Estimated by a model fitted to DFT

{"compound": "I4/mmm Bi2O2Se(103) on Pm-3m KZnF3(110)", "method": "ML-predicted r2SCAN+rVV10", "work of separation (WoS) [J m-2]": 0.7}
{"compound": "rhombohedral LiPb(11-20)/trigonal Ti6O(0001)", "method": "ML-predicted r2SCAN+rVV10", "work of separation (WoS) [J m-2]": 2.3}
{"compound": "tetragonal Ta2Si(112)/TaN(11-20) (P-62m)", "method": "ML-predicted r2SCAN+rVV10", "work of separation (WoS) [J m-2]": 3.4}
{"compound": "P-3m1 PtSe2(0001) on P63/mmc Ho(10-11)", "method": "ML-predicted r2SCAN+rVV10", "work of separation (WoS) [J m-2]": 2.6}
{"compound": "Ga(010)/GaPO4(01−12) stack", "method": "ML-predicted r2SCAN+rVV10", "remark": "this method failed a lab check: a work of adhesion's change between two substrates", "interfacial cleavage energy [J m-2]": 1.1}
{"compound": "P21/m Pt6Si5(001) on P63/mmc MoTe2(0001)", "method": "ML-predicted r2SCAN+rVV10", "remark": "this method failed a lab check: work of separation", "work of separation (WoS) [J m-2]": 1.2}
{"compound": "Pnnm FeAs2(010) on Cmce P(010)", "method": "ML-predicted r2SCAN+rVV10", "work of separation (WoS) [J m-2]": 0.3}
{"compound": "Cmcm ZrGe2(010) on Fm-3m Rb2O(100)", "method": "ML-predicted r2SCAN+rVV10", "remark": "this method failed a lab check: work of separation", "work of separation (WoS) [J m-2]": 0.6}
{"compound": "hexagonal SrPd5(11-21)/tetragonal HfH2(101)", "method": "ML-predicted r2SCAN+rVV10", "work of separation (WoS) [J m-2]": 2.9}
{"compound": "tetragonal NbIr(100)/cubic TiRu(111)", "method": "ML-predicted r2SCAN+rVV10", "work of separation (WoS) [J m-2]": 5.3}
{"compound": "rhombohedral Ni3S2(10-11)/orthorhombic SrSnO3(001)", "method": "ML-predicted r2SCAN+rVV10", "remark": "this method failed a lab check: work of separation", "work of separation (WoS) [J m-2]": 0.9}
{"compound": "P213 PdGa(100) on R-3m Ba2NF(01-12)", "method": "ML-predicted r2SCAN+rVV10", "remark": "this method failed a lab check: work of separation", "work of separation (WoS) [J m-2]": 0.7}